Surrogate-model predictions

Pm-3m PrB6(111) on P6/mmm NdGa2(10-11) / ML-r2SCAN+rVV10 / work of separation: 1.73 J/m²
Pmc21 ScAlN2(010) [wurtzite (10-10)] on Fm-3m Rb2O(110) / ML-r2SCAN+rVV10 / work of separation: 1.73 J/m²